Estimates only: a machine-learned model predicted what each named method would give, and no value below is a calculation or measurement. Some random noise has been added.

The surrogate HSE06 neutral-state binding energy for a pair of adjacent defects in MgO (Fm-3m) comprising La at a site normally held by Mg and the Sb_O substitutional defect is 4.08 eV.
The surrogate HSE06 value of the pair dissociation energy (energy needed to split the neutral pair into isolated neutral defects) for substitutional Co on the In site next to N at an interstitial site in zinc-blende InP is about 1.4 eV.
Turning to a single Cu atom replacing Zn immediately neighbouring Pd substituting for Zn in zinc-blende ZnTe, the surrogate HSE06 pair binding energy (neutral charge states, negative if unbound) amounts to 1.7 eV.
With surrogate HSE06, the pair dissociation energy (energy needed to split the neutral pair into isolated neutral defects) for Fe substituting for Al in the first coordination shell of Ba on the Al sublattice in AlN is about 1.1 eV.
For zinc-blende InP with substitutional S on the P site sitting right next to interstitial Pt, the defect-pair binding energy (all species neutral, positive for attraction) expected from surrogate HSE06 is 0.4 eV.
This section concerns one N atom in place of a host As atom in the first coordination shell of interstitial Ru in InGaAs2 (P-4m2), whose pair binding strength (energy by which the neutral pair lies below its separate neutral constituents) in surrogate HSE06 is 0.6 eV.
The surrogate HSE06 value of the defect binding energy (pair and separate parts all uncharged, positive means bound) for Ni at a site normally held by Si and a vacancy on the Si sublattice on neighbouring sites in SiC (P63mc) is 1.11 eV.
Next is the nearest-neighbour pair of the Zr interstitial and Be occupying one Ti site in TiO2 (I41/amd), where surrogate HSE06 puts the defect-pair binding energy (all species neutral, positive for attraction) at 5.9 eV.
